Estimates, from a fitted model

# ML-estimated direct energy gap [electron volts]
Ga1.76Fe0.24S3: 2.34
Rb2AgBiBr6 (Fm-3m, cubic): 2.64
AgIn0.8Sn0.2O2: 2.63
SrNiAg2N2: 0.87
Al0.15Ga1.85O3: 5.26
CdFe2S3: 1.35
La2W2S7: 0.95
La0.14Bi1.86S3: 1.39
TbPI6: 2.47
NaGeN: 2.92
SmCuTe3Pb: 0.89
Ga2PdF8: 4.21
CsSrAsS4: 3.06
KGdSe2 (R-3m, rhombohedral): 3.05
Al4PbC4: 1.95
Ti0.9642Sb0.0507S2: 0.91
Sr6La2Te4Se5: 2.24
Mn3Al2Ni2O11: 2.61
TiBiO3 (Fm-3m, cubic): 2.77
InScSe3: 1.91
Ba2BiNbS6: 1.56
AgCr0.2Fe0.8O2: 1.79
Sr2GdNbO6: 4.80
BaDyAgSe3: 2.34
Al4Si0.5Ge0.5C4: 2.97
Ba3Se2O: 3.04
Mg6Te10Sn: 1.25
ZnScO(BO3): 5.56
Ca3BeS4: 4.10
Fe1.98B0.02O3: 2.12
MnMg5.88Cu0.12O8: 3.04
Ni0.95Cr0.05WO4: 2.86